We used a machine-learned model to estimate what the named method would give for every value below; these are not calculations or measurements. Some random noise has been added.

For reference, the estimated r²SCAN interfacial segregation energy (energy at the preferred interface site, taking the semiconductor interior as zero) for a single Cl interstitial at the interface that Si(110) forms with BaGe6 (relaxed from COD 4341768) (remark: an idealized interface) is -4.55 eV.
The estimated HSE data give the association energy (neutral defects, positive if bound) for a beryllium–calcium defect pair (BeSi–CaSi) in zincblende Si0.5Ge0.5 (F-43m, alloy with ordered site occupancy) as 1.2 eV.
For reference, the estimated HSE binding energy of the added interstitial for the complex formed when the Cu interstitial joins a vacancy whose nearest neighbours include one Sn in α-Ge (remark: all defects neutral) is 2.90 eV.
Estimated r2SCAN+rVV10 interfacial work of separation (both surfaces relaxed, impurity retained by the one that binds it more strongly) for a layer of Ir(111) on a substrate of spinel-type ZnAl2O4(001) with S at an areal density of 9.2 nm^-2 sandwiched between them (remark: this method failed a lab check: a work of adhesion's change between two substrates): 0.5 J/m2.
Property: stepwise interstitial binding energy; system: α-Ge containing the Pd interstitial attached to a vacancy with one Zn on neighbouring lattice sites (remark: all defects neutral); estimated HSE value: 2.8 eV.
Based on estimated r²SCAN, the interface segregation energy for the Sc interstitial at the interface of Zr3In on Si(100) (remark: an idealized interface) is estimated at -2.5 eV.
In the estimated HSE description of the vacancy-Ca pair (V$_\text{S}$–Ca$_\text{Mo}$) in 2H-molybdenum disulfide (P6$_3$/mmc), the binding energy (positive if they attract) (between neutral defects) is 2.1 eV.
Method: estimated r2SCAN+rVV10; property: interfacial work of separation (both surfaces relaxed, impurity retained by the one that binds it more strongly); structure: the interface between Ag(111) and Ca-terminated orthorhombic perovskite-type CaTiO3(010) containing an amount of S equivalent to 1/2 ML (remark: this method failed a lab check: a work of adhesion's change between two substrates); value: 0.7 J/m2.
The table lists the estimated r²SCAN film-substrate work of separation (including relaxation, with the impurity remaining on the surface where it is more stable) for Ag(001)/Ga2O3(100) (β-gallia type) with an amount of C equivalent to 1/3 ML between film and substrate (remark: not checked against measurements) as about 0.18 J/m2.
The estimated HSE value of the pair dissociation energy (energy needed to split the neutral pair into isolated neutral defects) for C at a site normally held by Te and an empty Te lattice site in adjacent positions in the monolayer MoTe2 lattice is 0.4 eV.
The table lists the estimated HSE complex binding energy (positive = bound) for neutral defects for a bismuth–carbon defect pair (Bi_Y–C_i) in cubic yttrium oxide (Ia-3, cubic) as 3.0 eV.
